# Surrogate-model predictions for known or invented materials (not first-principles results)

Crystal & Space group & Method & Predicted band gap [eV] \\
\hline
YNi$_4$Ag$_3$O$_{12}$ & Im$\bar{3}$ & ML-r2SCAN+U & 0.00 \\
Ti$_{15}$SnS$_{32}$ & P1 & ML-r2SCAN & 0.23 \\